Estimates, from a fitted model

For each compound: ML-estimated bulk modulus K [GPa]; ML-estimated melting point [K]
Hf2(CuPt)5 = 202, 1700
ReB12 = 256, 2100
AsCl5 (arsenic pentachloride) [P63/mmc, #194] = 7.4, 250
SbZn2 = 52, 670
SmTa4Ir4 = 229, 2400
ZnHfF6 = 20.2, 1100
Cu(AsF6)2 (copper(II) hexafluoroarsenate) = 17.0, 450
BaIn2Ge2 = 47.3, 1000
SrY10Ru6 = 68, 1300
K0.99Na1.01MgC2O6 [R-3m, #166] = 57, 1100
Eu3TaO7 = 143, 2300
SiB2 = 165, 1800
Ge3Mo4 = 200, 1900
YbMn2 = 67, 1300
Ca3Hf6Nb2O20 = 153, 2300
YPt3Si [P4mm, #99] = 165, 1800